- SnY6Se8 (Fm-3m, cubic): ML-r2SCAN+rVV10 interband contribution to ε2 at 5 eV 8.04
- Rh6O5Ga (Cmmm, orthorhombic): ML-r²SCAN interband contribution to ε2 at 5 eV 5.29